The following values are all machine-learning estimates of the named functional's results, rather than calculations or measurements. Some random noise has been added.

For a film of Au(111) on CoSi(110) (FeSi structure) with 3/4 ML of Ti at the interface (remark: this method has passed no lab check, and failed one on pairs that react), the ML-predicted r2SCAN+rVV10 relaxed interfacial work of separation is 3.6 J/m².
We consider the Sr(111)/N-ended Ta2N(-12-11) (ε-Fe2N structure) stack with 2.9 atoms/nm² of C between the layers (remark: this method has passed no lab check, and failed one on pairs that react), for which the ML-predicted r2SCAN+rVV10 work of adhesion (energy per area to part the interface into relaxed surfaces, leaving the impurity where the energy is lower) is 1.9 J/m2.
Going by ML-predicted r2SCAN, the interfacial work of separation for the Nb(110)/lithium niobate-type LiTaO3(10-10) junction incorporating 10.7 atoms of N per square nanometre (remark: not checked against measurements) should be 1.4 J/m².
Going by ML-predicted r2SCAN, the work of separation after relaxation for the TiN(001)/rhombohedral perovskite-type LaAlO3(11-20) interface after the addition of 3.7 atoms of F per square nanometre (remark: not checked against measurements) should be 1.4 J/m².
What does ML-predicted r2SCAN give for the work of separation after relaxation of an interface holding 1.17 ML of Si between Bi(0001) and Mo-ended cubic perovskite-type SrMoO3(001) (remark: not checked against measurements)? about 0.4 J/m2.
The film-substrate work of separation (including relaxation, with the impurity remaining on the surface where it is more stable) for WC-ended ζ-Fe2N-type W2C(110) covered first with H at a dose of 1.1e15 cm^-2 and then with TiN(001) (remark: this method has passed no lab check, and failed one on pairs that react), according to ML-predicted r2SCAN+rVV10, is 1.7 J/m².
With the ML-predicted r2SCAN+rVV10 functional, the relaxed work of separation (impurity left on the energetically preferred surface) for spinel-type MgAl2O4(001) covered first with 7.7 atoms of H per square nanometre and then with Ag(111) (remark: this method failed a lab check: a work of adhesion's change between two substrates) works out to about 0.6 J/m2.
If you need the work of separation (relaxed, with the impurity staying on whichever surface gives the lower energy) for Pt(001) on Re-ended rhenium diboride-type ReB2(0001) with 6.9 atoms of C per square nanometre trapped beneath the film (remark: not checked against measurements), ML-predicted r2SCAN gives about 3.8 J/m2.
According to ML-predicted r2SCAN, the interfacial work of separation for Rh(111)/Li2O(111) (antifluorite structure) with 7.4e14 S atoms per square centimetre between film and substrate (remark: not checked against measurements) equals 0.2 J/m².
In this work, the relaxed adhesion energy (work per area to split the interface, minimized over which surface keeps the impurity) for the Ru(0001)-on-rhombohedral perovskite-type LaAlO3(10-14) interface carrying a sheet density of 9.9e14 S atoms per cm² (remark: this method failed a lab check: a work of adhesion's change between two substrates) at the ML-predicted r2SCAN+rVV10 level is 0.60 J/m².
Density functional theory with ML-predicted r2SCAN+rVV10 puts the work of separation after relaxation for CuAu(101) on Si-ended La2SiO5(010) (X1 oxyorthosilicate structure) with an amount of Cr equivalent to 0.50 ML trapped beneath the film (remark: this method failed a lab check: a work of adhesion's change between two substrates) at 1.84 J/m2.
Density functional theory with ML-predicted r2SCAN puts the relaxed film-substrate work of separation for FeB-type HfSi(111) covered first with 10.4 atoms/nm² of Zr and then with Ag(001) (remark: not checked against measurements) at 2.4 J/m².
The ML-predicted r2SCAN prediction for the impurity-modified work of separation of an overlayer of In(101) on TaN-ended ε-Fe2N-type Ta2N(11-21) with 1.18 ML of Ti at the buried interface (remark: not checked against measurements) is about 2.5 J/m².
With the ML-predicted r2SCAN functional, the work of separation after relaxation for Pt(001) deposited over Ti at 0.91 monolayer coverage on Pd-ended PdCoO2(0001) (delafossite structure) (remark: not checked against measurements) works out to 5.9 J/m².
